Output of a DFT surrogate for materials that may not exist:

glassy Ta32.2O42.7N25.1 was studied in ML-HSE06 (remark: a learned potential made the glass), where its predicted gap with tail states equals 3.13 eV.
amorphous La52Si41Ta7 oxynitride with 14% N was studied in ML-HSE06 (remark: a learned potential made the glass), where its predicted gap with tail states equals 4.60 eV.
Within ML-HSE06, amorphous Si87Y9Sc4 oxide (remark: a learned potential made the glass) is found to have a predicted gap with tail states of 6.09 eV.
Within ML-r²SCAN+D3, glassy Te-Ge-Si-As (18 at.% Ge, 14 at.% Si and 7 at.% As, balance Te) (remark: a learned potential made the glass) is found to have a predicted gap without tail states of 1.07 eV.
Within ML-HSE06, glassy Si-La-Sc-O (cation ratio Si:La:Sc = 68:25:7) (remark: a learned potential made the glass) is found to have a predicted gap with tail states of 5.81 eV.
Within ML-HSE06, glassy Se-As (15 at.% As, balance Se) (remark: a learned potential made the glass) is found to have a predicted gap without tail states of 2.16 eV.
glassy Se-As-Ge-Sb (30 at.% As, 13 at.% Ge and 3 at.% Sb, balance Se) was studied in ML-r²SCAN+D3 (remark: a learned potential made the glass), where its predicted gap without tail states equals 1.66 eV.
Within ML-r2SCAN, glassy Ti-Sc-Si-Ta-O (cation ratio Ti:Sc:Si:Ta = 42:29:15:14) (remark: a learned potential made the glass) is found to have a predicted gap with tail states of 3.16 eV.
Within ML-r²SCAN+D3, glassy As-S-Sb (32 at.% S and 5 at.% Sb, balance As) (remark: a learned potential made the glass) is found to have a predicted gap without tail states of 1.52 eV.
Within ML-HSE06, amorphous Y86Si14 oxide (remark: a learned potential made the glass) is found to have a predicted gap with tail states of 5.04 eV.
glassy Al-Si-Y-O (cation ratio Al:Si:Y = 57:28:15) was studied in ML-r2SCAN (remark: a learned potential made the glass), where its predicted gap with tail states equals 4.44 eV.
Within ML-r2SCAN, amorphous Si60Al22Y18 oxynitride with 36% N (remark: a learned potential made the glass) is found to have a predicted gap with tail states of 3.54 eV.
glassy Si29.4Mg7.8O55.3N7.5 was studied in ML-r2SCAN (remark: a learned potential made the glass), where its predicted gap with tail states equals 3.86 eV.
glassy Se-Si-Sb (30 at.% Si and 12 at.% Sb, balance Se) was studied in ML-HSE06 (remark: a learned potential made the glass), where its predicted gap without tail states equals 2.46 eV.
amorphous As46Sc44Y10 oxynitride with 36% N was studied in ML-r2SCAN (remark: a learned potential made the glass), where its predicted gap with tail states equals 2.78 eV.
Within ML-r2SCAN, glassy Si22.2Al12.6Y2.2O56.1N6.9 (remark: a learned potential made the glass) is found to have a predicted gap with tail states of 3.93 eV.
Within ML-r2SCAN, amorphous Ga80Ta20 oxide (remark: a learned potential made the glass) is found to have a predicted gap with tail states of 3.53 eV.
glassy Se-Ge-S-Sb-Si (22 at.% Ge, 15 at.% S, 14 at.% Sb and 7 at.% Si, balance Se) was studied in ML-HSE06 (remark: a learned potential made the glass), where its predicted gap without tail states equals 2.13 eV.
glassy Al-La-Si-O (cation ratio Al:La:Si = 80:14:6) was studied in ML-HSE06 (remark: a learned potential made the glass), where its predicted gap with tail states equals 5.35 eV.
glassy Se-Ga-S-Ge (29 at.% Ga, 28 at.% S and 8 at.% Ge, balance Se) was studied in ML-r²SCAN+D3 (remark: a learned potential made the glass), where its predicted gap without tail states equals 2.00 eV.
Within ML-HSE06, glassy Si20.8Al13.4La3O56.6N6.3 (remark: a learned potential made the glass) is found to have a predicted gap with tail states of 4.84 eV.
Within ML-HSE06, amorphous Ge8As11Te44S37 (remark: a learned potential made the glass) is found to have a predicted gap without tail states of 1.69 eV.
glassy Ti-Si-Al-O (cation ratio Ti:Si:Al = 56:27:17) was studied in ML-r2SCAN (remark: a learned potential made the glass), where its predicted gap with tail states equals 2.94 eV.
Within ML-HSE06, amorphous S57Mg43 oxynitride with 27% N (remark: a learned potential made the glass) is found to have a predicted gap with tail states of 4.36 eV.
Within ML-HSE06, amorphous Si33Y28Al26Ta13 oxide (remark: a learned potential made the glass) is found to have a predicted gap with tail states of 5.36 eV.
glassy Si21.8Ti11.1Sr5.3O43.3N18.5 was studied in ML-r2SCAN (remark: a learned potential made the glass), where its predicted gap with tail states equals 2.22 eV.
amorphous Si53Ti47 oxynitride with 10% N was studied in ML-HSE06 (remark: a learned potential made the glass), where its predicted gap with tail states equals 3.55 eV.
Within ML-r²SCAN+D3, amorphous Ge13Te17Se70 (remark: a learned potential made the glass) is found to have a predicted gap without tail states of 1.44 eV.
Within ML-r²SCAN+D3, amorphous As27Ga6Te67 (remark: a learned potential made the glass) is found to have a predicted gap without tail states of 0.95 eV.
Within ML-r2SCAN, amorphous Si96Ta4 oxynitride with 40% N (remark: a learned potential made the glass) is found to have a predicted gap with tail states of 2.72 eV.
Within ML-HSE06, glassy Te-As-Se (23 at.% As and 13 at.% Se, balance Te) (remark: a learned potential made the glass) is found to have a predicted gap without tail states of 1.32 eV.
Within ML-r2SCAN, glassy Ga27La17.3O34.6N21.2 (remark: a learned potential made the glass) is found to have a predicted gap with tail states of 2.57 eV.